ML estimates for materials that may not exist (not calculations):

At the ML-r²SCAN level, Rb2Cu3Ge5O14 (space group P-1) shows a relative change in magnetic moment per unit volumetric strain, (dM/M)/(dV/V) of 0.00. At the ML-r²SCAN level, intermetallic Ca4Zn3In (space group I4/mmm) shows a C66 of 14.8 GPa. According to ML-r²SCAN+rVV10 shifted to the HSE06 gap, sodium silver tin chloride (Na4Ag2SnCl8) (space group I4/mmm) has an optical absorption coefficient for vertical transitions at a wavelength of 589 nm of 0.0 per μm. According to ML-r²SCAN, Lu2ScCo3Si7PAu (space group Imm2) has a min. plasma freq. of 1.87 eV. At the ML-r²SCAN+rVV10 with HSE06 band edges level, F on the Te site in BaTe3 (barium tritelluride) (space group P-421m) (in the growth that favours it most) (remark: further charges may be stable) shows a formation energy at the VBM for charge state -1 of 2.20 eV. At the ML-r²SCAN+U level, rubidium calcium nickel fluoride (Rb3CaNi2F9) (space group P-3m1) shows an energy offset ΔE to the next same-spin valence band of 0.000 eV. At the ML-HSE level, gallium cadmium oxide (Ga2Cd2O7) (space group Fd-3m) shows a magnetization M of 0.100 μB per atom. At the ML-r²SCAN level, intermetallic Pt2Ag4Ga (space group I4/mmm) shows an interband ε_2 at 0.75 eV of 30.2.